Estimates for ideal, clean interfaces

- P3_121 AlAsO4(0001) covered by Fd-3m Si(111): ML-r2SCAN+rVV10 W_sep 1.7 J/m²
- Pnma BaH2(011) covered by R-3m Ba2PCl(10-14): ML-r2SCAN+rVV10 W_sep 0.6 J/m²
- I4/mmm Pa(110) covered by I4/mcm W2B(101): ML-r2SCAN+rVV10 W_sep 4.8 J/m²
- In(101)/Ti2N(111) (anti-rutile structure) interface: ML-r2SCAN+rVV10 (remark: this method has passed no lab check, and failed one on pairs that react) W_sep 1.9 J/m²
- I4/mmm TiAl3(001) covered by R-3m Sb(0001): ML-r2SCAN+rVV10 W_sep 1.7 J/m²
- Pnma BaH2(100) on P63/mmc SrCuAs(10-12): ML-r2SCAN+rVV10 W_sep 1 J/m²
- Fm-3m La(100) covered by Pm-3n Nb3Pt(111): ML-r2SCAN+rVV10 W_sep 3.2 J/m²
- Fm-3m Rb2PtCl6(100) covered by P2_1/m NbSe3(001): ML-r2SCAN+rVV10 (remark: this method failed a lab check: work of separation) W_sep 0.2 J/m²
- Pca2_1 HfO2(110) covered by Pm-3m CoAl(110): ML-r2SCAN+rVV10 (remark: this method failed a lab check: work of separation) W_sep 1.9 J/m²
- Fm-3m NiO(100) covered by I-4 InPS4(100): ML-r2SCAN+rVV10 W_sep 0.6 J/m²
- Ir(111) on B-ended NbB2(0001) (aluminium diboride structure): ML-r2SCAN+rVV10 (remark: this method has passed no lab check, and failed one on pairs that react) W_sep 4.5 J/m²
- Pnma MoO3(100) covered by Pm-3m Rb3AuO(100): ML-r2SCAN+rVV10 W_sep 1 J/m²
- I4/mmm Th2N2Te(101) covered by P6_3/mmc YCuO2(10-10): ML-r2SCAN+rVV10 W_sep 1 J/m²
- Al(111)/LiGaO2(100) (β-NaFeO2 structure) interface: ML-r2SCAN+rVV10 (remark: this method failed a lab check: a work of adhesion's change between two substrates) W_sep 1.9 J/m²
- P-4m2 InGaAs2(112) [zincblende (110)] on C2/c Ba2ZnO3(001): ML-r2SCAN+rVV10 W_sep 1.3 J/m²
- Fm-3m Pd(111) on R3m KNO3(11-20): ML-r2SCAN+rVV10 (remark: this method failed a lab check: work of separation) W_sep 0.6 J/m²
- Pm-3m Ni3Si(100) on Pnma PbBr2(100): ML-r2SCAN+rVV10 (remark: this method failed a lab check: work of separation) W_sep 1.1 J/m²
- I4/mcm Cr5B3(001) on Cmce Bi2TeO6(010): ML-r2SCAN+rVV10 (remark: this method failed a lab check: work of separation) W_sep 4.1 J/m²
- I4_1/amd TbPO4(110) covered by P6_3/mmc Tl(10-10): ML-r2SCAN+rVV10 (remark: this method failed a lab check: work of separation) W_sep 0.4 J/m²
- Be(0001) on Nb2O5(100) (B-type pentoxide structure): ML-r2SCAN+rVV10 (remark: this method failed a lab check: a work of adhesion's change between two substrates) W_sep 1.2 J/m²
- C2/m TiO(20-1) covered by Fm-3m Co2MnGe(100): ML-r2SCAN+rVV10 W_sep 3.9 J/m²
- Pb(111)/MoB2(10−14) (rhombohedral MoB2 structure) interface: ML-r2SCAN+rVV10 (remark: this method has passed no lab check, and failed one on pairs that react) W_sep 1.7 J/m²
- P2_1/c MoO2(010) covered by I4_1/amd Sn(100): ML-r2SCAN+rVV10 W_sep 0.8 J/m²
- P6222 TaGe2(0001) on P4/mmm NbIr(101): ML-r2SCAN+rVV10 W_sep 4.2 J/m²
- P-3m1 CaMg2N2(0001) covered by R-3m GeSb2Te4(0001): ML-r2SCAN+rVV10 W_sep 0.5 J/m²
- Pm-3m Sc3InN(100) on Immm V3B4(001): ML-r2SCAN+rVV10 W_sep 2.8 J/m²
- Cmcm ScSi(010) covered by I4/mmm Y2BiO2(101): ML-r2SCAN+rVV10 W_sep 1.7 J/m²
- P6_3/m LaBr3(10-10) covered by R-3m NaYS2(0001): ML-r2SCAN+rVV10 W_sep 0.3 J/m²
- Fm-3m PbS(110) covered by P2/c InNbO4(110): ML-r2SCAN+rVV10 W_sep 0.7 J/m²
- NiAl(110) on PtSi(111) (MnP structure): ML-r2SCAN+rVV10 (remark: this method has passed no lab check, and failed one on pairs that react) W_sep 2.8 J/m²
- Pm-3m KMgH3(110) covered by Ima2 Sr2In2O5(100): ML-r2SCAN+rVV10 W_sep 2.1 J/m²
- P-1 HfZrO4(001) [baddeleyite (001)] covered by I4/mcm Nb5Si3(100): ML-r2SCAN+rVV10 (remark: this method failed a lab check: work of separation) W_sep 2.2 J/m²